Approximate values from a learned model for materials that may not exist.

Calculations on AuIr2SnSr (space group P4/nmm, tetragonal) with ML-DFT (r2SCAN) yield a C33 of 177 GPa.